These calculated values have been blurred a little, so none is exact

crystal, system, functional, result
polar orthorhombic HfO2, "Ta(i), q = +5", approximate r2SCAN, rate-limiting migration barrier (along [0 0 1]) 2.71 eV
MoS2, "+1 state of mobile interstitial H, bulk 2H", approximate r2SCAN, energy barrier for diffusion (excluding formation) (within the (0 0 1) plane) 0.05 eV